Task: estimate the ML-RPBE result for the monoclinic Nb₅Ru₆In(101) surface (P2/m).
Answer: DFT-RPBE adsorption energy E_ads of O -1.61 eV

Task: estimate the ML-hybrid DFT (HSE06) result for orthorhombic CsNa₃Li₂Ca₃I₁₂ (Pnnn).
Answer: predicted bandgap energy 4.79 eV

Q: What does ML-r2SCAN with HSE06's shift give for non-crystalline silicon yttrium tantalum oxynitride (Si₀.₇₉Y₀.₁Ta₀.₁₁O₀.₅₈₂N₀.₉₄₉) (remark: a learned potential made the glass; this method failed a lab check)?
A: The predicted Tauc bandgap Eg is 3.76 eV.

Task: estimate the ML-DFT (r2SCAN) result for crystalline MgMo on top of a-ZrO₂ (remark: a learned potential made the glass).
Answer: work per unit area to separate the interface without relaxation 2.76 J/m²

Task: estimate the ML-r2SCAN and r2SCAN+rVV10 result for monoclinic Zr₈Te₃WO₂₈ (C2).
Answer: total (electronic + ionic) dielectric constant 19.4

Task: estimate the ML-r2SCAN+rVV10 with HSE06 band edges result for Cm AlGa3N4(010) [wurtzite (11-20)] on Pm-3m CsPbCl3(110).
Answer: ΔEv (film relative to the substrate) -1.21 eV

Task: estimate the ML-DFT (r2SCAN) result for monoclinic SrEr₂ScInS₇ (P2).
Answer: hole effective mass 1.11 m₀

Task: estimate the ML-DD-RSH-CAM result for Br on O's site in SrSeO3 (P21/m) (remark: further charges may be stable).
Answer: (0/+) level relative to the valence band maximum 3.92 eV

Task: estimate the ML-r2SCAN with HSE06 band edges result for Ni3Sb on Si(110) (remark: this method failed a lab check).
Answer: Schottky barrier to the conduction band 0.52 eV

Task: estimate the ML-DFT (r2SCAN) result for antiperovskite Fe₃CuN.
Answer: bulk elastic modulus 191 GPa

Q: What does ML-r2SCAN+rVV10 give for tetragonal NaAgThBr₆ (P4₂nm)?
A: The conduction-band effective mass is 11.4 m₀.

Q: What does ML-r2SCAN with HSE06 band edges give for a TaNi₂Ga/O-terminated diamond(111) Schottky junction (remark: this method failed a lab check)?
A: The Schottky barrier to the conduction band is 3.36 eV.

Task: estimate the ML-hybrid DFT (HSE06) result for a C-on-O substitution in tetragonal ordered Sr₀.₈Ca₀.₂O (I4/m) (remark: further charges may be stable).
Answer: (0/+) level relative to the valence band maximum 2.21 eV

Task: estimate the ML-DFT (r2SCAN) result for Y3PtCo8 (R3m).
Answer: ΔEf -0.17 eV/atom

Q: What does ML-r2SCAN+U give for trigonal Ca₆Mn₂Nb₂MoWO₁₈ (P3̄m1)?
A: The predicted bandgap energy is 0.93 eV.

Task: estimate the ML-r2SCAN+rVV10 result for the MoSi-ended A15-structured trimolybdenum silicide (001)/antimony(0001) interface (remark: this method failed a lab check).
Answer: work of separation W_sep 1.75 J/m²